Surrogate-model predictions

| Compound | Symmetry | Case | Theory | Reaction energy gain for La_Si(0) + v_Si(0) → La_Si–v_Si(0) [eV] |
|---|---|---|---|---|
| 3C-SiC | F-43m | nearest-neighbour configuration of the Si monovacancy and La occupying one Si site | ML-HSE06 | 2 |